Approximate values: calculated results with some random noise added.

For interstitial H next to interstitial N in wurtzite AlN (P63mc), we find the approximate r2SCAN meta-GGA E_b for H_{i}^{•} + N_{i}^{•} ⇌ (H_{i}-N_{i})^{••} (> 0 is attractive) to be about -0.08 eV.
Checked the approximate PBE0 E_b for Ga_{Hf}′ + v_{O}′′ ⇌ (Ga_{Hf}-v_{O})′′′ (> 0 is attractive) for Ga on Hf's site next to a vacancy of O in HfZrO4 (Pc, an ordered alloy) and got about 1.3 eV.
With exchange and correlation described by approximate r2SCAN meta-GGA, the E_b for As_{Si}^{•} + S_{Si}^{×} ⇌ (As_{Si}-S_{Si})^{•} (> 0 is attractive) for a substitutional S impurity paired with a substitutional As impurity in c-silicon is about 0.74 eV.
Approximate PBE0 E_b for B_{Si}^{•} + Y_{Hf}′ ⇌ (B_{Si}-Y_{Hf})^{×} (> 0 is attractive) for an Y substitutional on Hf paired with a B substitutional on Si in zircon-type hafnium silicate: 0.9 eV.
The approximate r2SCAN meta-GGA functional places the E_b for N_{Te}′ + v_{Zn}′ ⇌ (N_{Te}-v_{Zn})′′ (> 0 is attractive) for a missing Zn atom paired with a N substitutional on Te in sphalerite zinc telluride (remark: N_Te–v_Zn can rearrange into a lower defect) at about -0.58 eV.
With exchange and correlation described by approximate HSE06 hybrid DFT, the E_b for v_{W}′′ + H_{i}^{×} ⇌ (v_{W}-H_{i})′′ (> 0 is attractive) for the H interstitial paired with a missing W atom in tungstenite (tungsten disulfide) (P63/mmc, no. 194) is about 2.6 eV.
At the approximate HSE06 hybrid DFT level, the E_b for E_F at midgap (> 0 is attractive) for a missing Zn atom paired with a missing Zn atom in InGaZnO4 (IGZO) (P2/m, no. 10, atomically ordered alloy) (remark: v_Zn–v_Zn(0) can rearrange into a lower defect; v_Zn–v_Zn can rearrange into a lower defect) is 0.7 eV.
According to approximate r2SCAN meta-GGA, the E_b for Sr_{Hf}^{×} + Ta_{Hf}^{•} ⇌ (Sr_{Hf}-Ta_{Hf})^{•} (> 0 is attractive) for a Ta substitutional on Hf paired with a Sr substitutional on Hf in HfZrO4 (HZO) (Pc, no. 7, atomically ordered alloy) (remark: the host may rearrange around Sr_Hf–Ta_Hf(+1)) equals about -0.2 eV.
The E_b for Ca_{Ga}^{×} + F_{O}^{•} ⇌ (Ca_{Ga}-F_{O})^{•} (> 0 is attractive) that approximate HSE06 hybrid DFT assigns to a F substitutional on O paired with a Ca substitutional on Ga in β-gallium(III) oxide is 0.5 eV.
We report the approximate HSE06 hybrid DFT E_b for N_{O}^{••} + Si_{Sc}^{•} ⇌ (N_{O}-Si_{Sc})^{•••} (> 0 is attractive) for a Si substitutional on Sc paired with a N substitutional on O in cubic scandia (Ia-3, no. 206) as about 0.5 eV.
When Zr on Si's site next to a vacancy of Si in alpha-quartz SiO2 (P3221) (remark: Zr_Si–v_Si(-4) can rearrange into a lower defect; Zr_Si–v_Si(-4) has rearranged away from the named sites; Zr_Si–v_Si(-4) may not be converged; Zr_Si–v_Si can rearrange into a lower defect; v_Si(-4) may not be converged) is treated with approximate HSE06 hybrid DFT, the E_b for E_F at the CBM (> 0 is attractive) is about 1.1 eV.
Entry for the F interstitial paired with a S substitutional on C in 4H-silicon carbide (P63mc, no. 186): approximate HSE06 hybrid DFT E_b for S_{C}^{×} + F_{i}′ ⇌ (S_{C}-F_{i})′ (> 0 is attractive) = 0.7 eV.
Method: approximate HSE06 hybrid DFT; property: E_b for v_{Al}′′′ + v_{N}^{•} ⇌ (v_{Al}-v_{N})′′ (> 0 is attractive); structure: a missing N atom paired with a missing Al atom in w-aluminum nitride (remark: v_Al can rearrange into a lower defect); value: 3.26 eV.
Result for a Hf substitutional on Al paired with a Hf substitutional on Al in alpha-aluminum oxide (remark: some electrons of Hf_Al–Hf_Al(-3) may be the host's own; some electrons of Hf_Al(-2) may be the host's own), approximate r2SCAN meta-GGA level, E_b for Hf_{Al}′′ + Hf_{Al}′ ⇌ (Hf_{Al}-Hf_{Al})′′′ (> 0 is attractive): 2.43 eV.
What does approximate r2SCAN meta-GGA give for the E_b for Ca_{Zr}′′ + Nb_{Zr}^{×} ⇌ (Ca_{Zr}-Nb_{Zr})′′ (> 0 is attractive) of a Nb substitutional on Zr paired with a Ca substitutional on Zr in monoclinic zirconium dioxide? about 0.1 eV.
